compound & space group & system & theory & swap energy ΔE$_{swap}$ for two nearby atoms [eV] \\
\hline
SrCaPd & P2$_{1}$/m & Sr_Pd–Pd_Sr double antisite, charge: 0 & ML-r2SCAN & 2.59 \\